# Neural-network predictions for possibly hypothetical materials (not calculations)

Calculations on Be7Ga3Sb3S7 (#25) with ML-r²SCAN yield a formation enthalpy of -0.8 eV atom⁻¹.
With ML-r²SCAN with HSE06 band edges, we obtain for RhGa deposited on GaP(001) (remark: this method failed a lab check) an electron injection barrier of 1.3 eV.